crystal  symmetry  theory  remark  result
Sb2C2S3F12  C2, #5  ML-r²SCAN  -  formation enthalpy -1.8 eV atom⁻¹
SrAg2Ga6  Immm, #71  ML-r²SCAN  -  formation enthalpy -0.2 eV atom⁻¹
Mg3Np3Tl6CdSeS12  P21/c, #14  ML-r²SCAN+rVV10  -  electron effective mass 6 m_e
InAlP (37.5% In)–InAlAs (25% In) heterointerface (substrate: InP(110))  -  ML-HSE06 with spin–orbit coupling  this method failed a lab check  valence band step from In0.25Al0.75As to In0.375Al0.625P -0.3 eV